Estimated by a model fitted to DFT

## Ce(001) on BaO-ended BaSnO3(001) (cubic perovskite structure)
ML-predicted r2SCAN+rVV10 results
remark: this method failed a lab check: a work of adhesion's change between two substrates
interface separation energy: 1.2 J/m2